ML estimates for real and hypothetical materials (not first-principles results)

compound  symmetry  theory  B_0 [GPa]
tetragonal Cu2Au2O5  I41/a, tetragonal  ML-r²SCAN+U  127
PdCuZn6  Cm  ML-r²SCAN  122
orthorhombic Ag2AlF6  Pnnn, orthorhombic  ML-r²SCAN  55
hexagonal Th7TiBeSb14  P6/mmm, hexagonal  ML-r²SCAN+rVV10  81